Estimates from a network trained on simulations for materials that may not exist (not calculations).

Formula  Space group  Method  Result
monoclinic Gd3Sc2SeO6  P21  ML-HSE06  optical dielectric constant 5.60
NHF6  R3m  ML-r2SCAN  clamped-ion permittivity ε∞ computed with the r2SCAN functional 2.01
monoclinic NbNi13Ag3Ge2O21  C2  ML-HSE06, on the structure from r²SCAN+U+rVV10  optical dielectric constant 4.86
CuNb3O8  P-62m  ML-r²SCANh  optical dielectric constant 6.59
SrThF6  Fm-3m  ML-HSE06  optical dielectric constant 1.88
hexagonal Ca20PaTa3N20  P63/mmc  ML-r2SCAN  optical dielectric constant 5.32
K3Ti2ON3  Pnma  ML-HSE06  optical dielectric constant 4.23
KGaSe2  C2/c  ML-r2SCAN  optical dielectric constant 4.56